Surrogate-model predictions for materials that may not exist:

We ran ML-HSE on ScSb5O14 [P21] and found that its predicted least direct gap is 3.00 eV.
When CsYMo2S8 [P2/c] is calculated with ML-r²SCAN, the strongest infrared line is 389 cm-1.
When monoclinic Bi5Zr7Ba2O2 [C2/m] is calculated with ML-r²SCAN, the cohesive energy is 5.01 eV/atom.
When monoclinic AuAgBaGeS4 [C2] is calculated with ML-r2SCAN+rVV10 and r2SCAN, the largest harvesting figure is 1.30 GPa.
When YBiPt2O6 [R3] is calculated with ML-HSE, the electronic polarisability is 21.2 Å³ per formula unit.
We ran ML-r²SCAN on cubic Ga4Pt4Sr3 [I-43m] and found that its interband ε2 (5 eV) is 5.54.
We ran ML-r²SCAN on orthorhombic SnIn5Ti6 [Cmmm] and found that its unscreened plasma energy of free electrons is 3.13 eV.
When monoclinic SrBaK2Te2O [Cm] is calculated with ML-r²SCAN, the vibrational free energy (100 K) is 14.7 meV/atom.
We ran ML-r²SCAN on cubic Ca2Ho6B24Os3Rh [F-43m] and found that its cohesive energy with spin-orbit coupling is 6.45 eV/atom.
When tetragonal Ba9La3Nb2As4P12Pd6 [P4/nmm] is calculated with ML-r²SCAN, the absorption of a small sphere in water (700 to 1350 nm) is 4.69 μm²/μm³.
We ran ML-r²SCAN on tetragonal GaIn3Y4 [P4/mmm] and found that its Debye temperature is 230 K.
We ran ML-r2SCAN+rVV10 on tetragonal Ba4SbAsO [I4mm] (at a temperature of 300 K) and found that its heat capacity weighted anharmonic linewidth percent of frequency is 5.59.
When a Ba_Li center in orthorhombic LuBaLiS3 [Pca2_1] (under the most favorable growth conditions for the defect) is calculated with ML-r2SCAN+rVV10 with HSE06 band edges (remark: further charges may be stable), the formation energy with Fermi level at valence band top (charge 0) is 2.33 eV.
We ran ML-r²SCAN on Cr4FeAg [P4/mmm] and found that its density is 7.42 g/cm³.
When HfMn2Se2O2 [P21/m] is calculated with ML-r2SCAN+rVV10, the hole density of states mass is 2.40 m_e.
When CuInWO6 [P42nm] is calculated with ML-r²SCAN, the predicted least direct gap is 0.84 eV.